Predictions of a model fitted to DFT for real and hypothetical materials.

When LiV3B8 (P6/mmm, hexagonal) is calculated with ML-r²SCAN, the ΔH_f is -0.64 eV atom⁻¹.